## Hf<sub>4</sub>MgNi<sub>7</sub>O<sub>16</sub> [Cc], (11-1) face, from the bulk band edges
ML-r2SCAN+U results
ionization potential (IP): 5.75 eV